Neural-network predictions for materials that may not exist (not first-principles results)

Within ML-r2SCAN, In₄C₂TeO (I4̄, tetragonal) is found to have a frequency of the uppermost LO branch as q → 0 of 779 cm^-1.

Within ML-r2SCAN, Sn₂TiBa₂O₈ (C2/m, monoclinic) is found to have a frequency of the uppermost LO branch as q → 0 of 682 cm^-1.

Within ML-r2SCAN+rVV10, C₈H₂₀Cu₃N₂O₁₄P₄ (P1̄, triclinic) is found to have a frequency of the uppermost LO branch as q → 0 of 3390 cm^-1.

WNaCsOF₆ (Cmc2₁, orthorhombic) was studied in ML-r2SCAN, where its frequency of the uppermost LO branch as q → 0 equals 1038 cm^-1.

BeAg₂GeS₄ (C2, monoclinic) was studied in ML-r2SCAN, where its frequency of the uppermost LO branch as q → 0 equals 546 cm^-1.

Within ML-r2SCAN+U, Ca₂SnB₂O₆ (C2/m, monoclinic) is found to have a frequency of the uppermost LO branch as q → 0 of 1366 cm^-1.

Within ML-r2SCAN+rVV10, SnBa₂Te₂Se₂ (P2₁/m, monoclinic) is found to have a frequency of the uppermost LO branch as q → 0 of 253 cm^-1.

C8H20Ni3N2O14P4 (P-1) was studied in ML-r2SCAN+rVV10, where its frequency of the uppermost LO branch as q → 0 equals 3467 cm^-1.

calcium metaphosphate (Cm, monoclinic) was studied in ML-r2SCAN, where its frequency of the uppermost LO branch as q → 0 equals 1311 cm^-1.

Ho2O3 (Ia-3) was studied in ML-r2SCAN, where its frequency of the uppermost LO branch as q → 0 equals 607 cm^-1.

Within ML-r2SCAN, NbTi₂BiNa₂O₃F₁₂ (Cc, monoclinic) is found to have a frequency of the uppermost LO branch as q → 0 of 980 cm^-1.

FeSr₂O₃F (P4/nmm, tetragonal) was studied in ML-r2SCAN+U, where its frequency of the uppermost LO branch as q → 0 equals 699 cm^-1.

Al₂SrSiO₆ (C2/c, monoclinic) was studied in ML-r2SCAN, where its frequency of the uppermost LO branch as q → 0 equals 1116 cm^-1.

Be₃BaO₄ (P6̄2c, hexagonal) was studied in ML-r2SCAN, where its frequency of the uppermost LO branch as q → 0 equals 1075 cm^-1.

Within ML-r2SCAN, Mg3MoN4 (Pmn21) is found to have a frequency of the uppermost LO branch as q → 0 of 900 cm^-1.

Ra5(AsS4)3Br (P63/m) was studied in ML-r2SCAN, where its frequency of the uppermost LO branch as q → 0 equals 441 cm^-1.